Machine-learning estimates, not calculations

[ML-r2SCAN+rVV10] η′-Cu₆Sn₅(110)/cubic MgAg(100) stack: work per unit area to separate the interface into two free surfaces = 1.99 J/m^2
[ML-r2SCAN+rVV10] Fm-3m Co2MnSi(110) on Pnma NdRhO3(001) (remark: this method failed a lab check: work of separation): work per unit area to separate the interface into two free surfaces = 2.87 J/m^2